Surrogate-model predictions

* P21/c TaON(100) on Pnma Ca2Sn(001): surrogate r2SCAN+rVV10 interfacial work of separation 1.39 J m-2
* film of monoclinic Pd₅B₂(100) on tetragonal TaRu(101): surrogate r2SCAN+rVV10 interfacial work of separation 3.97 J m-2
* film of orthorhombic Mo₂C(101) on cubic Co(110): surrogate r2SCAN+rVV10 interfacial work of separation 4.71 J m-2
* film of cubic TbAs(100) on cubic Ta(110): surrogate r2SCAN+rVV10 interfacial work of separation 2.63 J m-2
* Pm-3m ThRh3(110) on R3c BiFeO3(11-20): surrogate r2SCAN+rVV10 (remark: this method failed a lab check: work of separation) interfacial work of separation 3.63 J m-2
* film of orthorhombic BaAg₂(011) on tetragonal AgAlTe₂(110): surrogate r2SCAN+rVV10 (remark: this method failed a lab check: work of separation) interfacial work of separation 0.9 J m-2
* Pb(111) on top of MoSi₂(110): surrogate r2SCAN+rVV10 (remark: this method has passed no lab check, and failed one on pairs that react) interfacial work of separation 1.45 J m-2
* I41/amd Sn(100) on I4/mmm K2MgH4(001): surrogate r2SCAN+rVV10 (remark: this method failed a lab check: work of separation) interfacial work of separation 0.37 J m-2
* film of hexagonal LaCu₂(0001) on rhombohedral Ba₃V₂O₈(0001): surrogate r2SCAN+rVV10 (remark: this method failed a lab check: work of separation) interfacial work of separation 0.52 J m-2
* film of orthorhombic Cu₃Sn(001) on tetragonal MnO₂(101): surrogate r2SCAN+rVV10 (remark: this method failed a lab check: work of separation) interfacial work of separation 1.6 J m-2
* film of cubic Na(100) on cubic YSb(100): surrogate r2SCAN+rVV10 interfacial work of separation 0.61 J m-2
* film of cubic Nb₃Ge(100) on rhombohedral HgIn(011̄2): surrogate r2SCAN+rVV10 interfacial work of separation 2.45 J m-2
* film of orthorhombic V₂C(111) on cubic AuZn(100): surrogate r2SCAN+rVV10 interfacial work of separation 3.34 J m-2
* film of tetragonal ThSiO₄(110) on monoclinic Zn₂V₂O₇(111): surrogate r2SCAN+rVV10 interfacial work of separation 1.09 J m-2
* Pm-3n Nb3Au(111) on P4/mmm TiAl(101): surrogate r2SCAN+rVV10 interfacial work of separation 3.51 J m-2
* film of cubic SrMg(110) on cubic MgO(100): surrogate r2SCAN+rVV10 (remark: this method failed a lab check: work of separation) interfacial work of separation 0.44 J m-2
* Pnma PtGe(001) on P63/mmc Zn(10-10): surrogate r2SCAN+rVV10 interfacial work of separation 1.74 J m-2
* film of cubic YPt₃(100) on cubic CoSi₂(110): surrogate r2SCAN+rVV10 interfacial work of separation 4.2 J m-2
* film of tetragonal MgGeP₂(001) on rhombohedral CuInO₂(112̄0): surrogate r2SCAN+rVV10 interfacial work of separation 1.36 J m-2
* film of cubic Co(111) on cubic PdSb₂(111): surrogate r2SCAN+rVV10 interfacial work of separation 2.5 J m-2
* film of orthorhombic Mo₂C(010) on cubic ErMg(110): surrogate r2SCAN+rVV10 interfacial work of separation 3.68 J m-2
* film of cubic SmRh(111) on cubic PbSe(100): surrogate r2SCAN+rVV10 (remark: this method failed a lab check: work of separation) interfacial work of separation 1.81 J m-2
* Pm-3m NiAl(110) on F-43m BP(110): surrogate r2SCAN+rVV10 (remark: this method failed a lab check: work of separation) interfacial work of separation 2.12 J m-2
* P-6m2 WC(10-10) on I-42d CdSiAs2(110): surrogate r2SCAN+rVV10 (remark: this method failed a lab check: work of separation) interfacial work of separation 1.7 J m-2
* film of tetragonal TiAlN₂(001) [rock salt (100)] on rhombohedral CuAlO₂(011̄2): surrogate r2SCAN+rVV10 (remark: this method failed a lab check: work of separation) interfacial work of separation 2.45 J m-2
* Fm-3m Fe3Al(111) on F-43m BeSe(111)A: surrogate r2SCAN+rVV10 (remark: this method failed a lab check: work of separation) interfacial work of separation 1.79 J m-2
* film of tetragonal Zr₃Te(100) on cubic Co₂MnSi(110): surrogate r2SCAN+rVV10 interfacial work of separation 3.15 J m-2
* film of cubic PdAs₂(100) on cubic PbF₂(110): surrogate r2SCAN+rVV10 (remark: this method failed a lab check: work of separation) interfacial work of separation 0.43 J m-2
* film of cubic HoAs(100) on monoclinic TiO(201): surrogate r2SCAN+rVV10 interfacial work of separation 1.96 J m-2
* film of tetragonal Ba₂SnO₄(001) on cubic RuS₂(100): surrogate r2SCAN+rVV10 interfacial work of separation 0.54 J m-2
* P6/mmm YSi2(11-20) on R-3m NaYS2(0001): surrogate r2SCAN+rVV10 (remark: this method failed a lab check: work of separation) interfacial work of separation 0.73 J m-2
* I-42d CuGaSe2(101) on P42/mnm MnO2(110): surrogate r2SCAN+rVV10 interfacial work of separation 1.17 J m-2